## ZrTe(100) (Pm$\bar{3}$m) with an AlInP$_{2}$(112) (P$\bar{4}$m2) [zincblende (110)] overlayer, coincidence cell 4
ML-r2SCAN+rVV10 results
remark: this method failed a lab check
work of separation W$_{sep}$: 2.15 J m-2

## La$_{2}$O$_{2}$Te(103) (I4/mmm) with a BaO(100) (Fm$\bar{3}$m) overlayer
ML-r2SCAN+rVV10 results
remark: this method failed a lab check
work of separation W$_{sep}$: 0.81 J m-2

## F-43m CdS(110) on Pm-3m Ti3InN(100), fit 3
ML-r2SCAN+rVV10 results
remark: this method failed a lab check
work of separation W$_{sep}$: 1.90 J m-2

## Rb$_{2}$Se(110) (Fm$\bar{3}$m) with a 4H SiC(11$\bar{2}$0) overlayer
ML-r2SCAN+rVV10 results
remark: this method failed a lab check
work of separation W$_{sep}$: 0.76 J m-2

## Sb$_{2}$S$_{3}$(100) (Pnma) with a GaSe(0001) (P6$_{3}$/mmc) overlayer
ML-r2SCAN+rVV10 results
remark: this method failed a lab check
work of separation W$_{sep}$: 0.20 J m-2

## V(100) (Im$\bar{3}$m) with an Al(100) (Fm$\bar{3}$m) overlayer
ML-r2SCAN+rVV10 results
remark: this method failed a lab check
work of separation W$_{sep}$: 3.92 J m-2

## CuS$_{2}$(100) (Pa$\bar{3}$) with a LaAlO$_{3}$(01$\bar{1}$2) (R$\bar{3}$c) overlayer
ML-r2SCAN+rVV10 results
remark: this method failed a lab check
work of separation W$_{sep}$: 1.04 J m-2

## Ge(111) (Fd$\bar{3}$m) with a ZrTe$_{5}$(021) (Cmcm) overlayer
ML-r2SCAN+rVV10 results
remark: this method failed a lab check
work of separation W$_{sep}$: 0.94 J m-2

## SiO$_{2}$(10$\bar{1}$0) (P3$_{2}$21) with a PtSi(011) (Pnma) overlayer
ML-r2SCAN+rVV10 results
remark: this method failed a lab check
work of separation W$_{sep}$: 2.43 J m-2

## SiSe$_{2}$(100) (Ibam) with a TaN(11$\bar{2}$0) (P$\bar{6}$2m) overlayer
ML-r2SCAN+rVV10 results
remark: this method failed a lab check
work of separation W$_{sep}$: 0.19 J m-2

## Cr$_{5}$B$_{3}$(101) (I4/mcm) with an Al(111) (Fm$\bar{3}$m) overlayer
ML-r2SCAN+rVV10 results
remark: this method failed a lab check
work of separation W$_{sep}$: 3.99 J m-2

## CuGaS$_{2}$(101) (I$\bar{4}$2d) with a FeB(001) (Pnma) overlayer
ML-r2SCAN+rVV10 results
remark: this method failed a lab check
work of separation W$_{sep}$: 1.47 J m-2

## GeSe(100) (Pnma) with a SrNiF$_{6}$(11$\bar{2}$0) (R$\bar{3}$m) overlayer
ML-r2SCAN+rVV10 results
remark: this method failed a lab check
work of separation W$_{sep}$: 0.69 J m-2

## Al$_{2}$O$_{3}$(01$\bar{1}$2) (R$\bar{3}$c) with a VB$_{2}$(10$\bar{1}$1) (P6/mmm) overlayer
ML-r2SCAN+rVV10 results
remark: this method failed a lab check
work of separation W$_{sep}$: 1.21 J m-2

## HfSiO$_{4}$(101) (I4$_{1}$/amd) with a MoTe$_{2}$(001) (P2$_{1}$/m) overlayer
ML-r2SCAN+rVV10 results
remark: this method failed a lab check
work of separation W$_{sep}$: 0.50 J m-2

## Pnma NaMgF3(010) on R3c BaB2O4(11-20)
ML-r2SCAN+rVV10 results
remark: this method failed a lab check
work of separation W$_{sep}$: 0.92 J m-2

## PtAs$_{2}$(100) (Pa$\bar{3}$) with a WSe$_{2}$(0001) (P6$_{3}$/mmc) overlayer
ML-r2SCAN+rVV10 results
remark: this method failed a lab check
work of separation W$_{sep}$: 0.38 J m-2

## HfZrO$_{4}$(001) (P$\bar{1}$) [baddeleyite (001)] with a MoTe$_{2}$(001) (P2$_{1}$/m) overlayer
ML-r2SCAN+rVV10 results
remark: this method failed a lab check
work of separation W$_{sep}$: 0.43 J m-2

## WSe$_{2}$(0001) (P6$_{3}$/mmc) with a Nb$_{2}$C(100) (Pnma) overlayer
ML-r2SCAN+rVV10 results
remark: this method failed a lab check
work of separation W$_{sep}$: 1.25 J m-2

## Ga$_{2}$O$_{3}$(100) (C2/m) with an InGaN$_{2}$(100) (Pmc2$_{1}$) [wurtzite (11-20)] overlayer
ML-r2SCAN+rVV10 results
remark: this method failed a lab check
work of separation W$_{sep}$: 1.73 J m-2

## GaP(100) (F$\bar{4}$3m) with a PdSi(101) (Pnma) overlayer
ML-r2SCAN+rVV10 results
remark: this method failed a lab check
work of separation W$_{sep}$: 1.85 J m-2

## I4/mmm CaO2(001) on I41/amd BaCu2O2(101)
ML-r2SCAN+rVV10 results
remark: this method failed a lab check
work of separation W$_{sep}$: 0.73 J m-2

## NaInSe$_{2}$(10$\bar{1}$4) (R$\bar{3}$m) with a Ga(111) (Cmce) overlayer
ML-r2SCAN+rVV10 results
remark: this method failed a lab check
work of separation W$_{sep}$: 0.71 J m-2

## GdGaO$_{3}$(110) (Pnma) with a W(110) (Im$\bar{3}$m) overlayer
ML-r2SCAN+rVV10 results
remark: this method failed a lab check
work of separation W$_{sep}$: 2.29 J m-2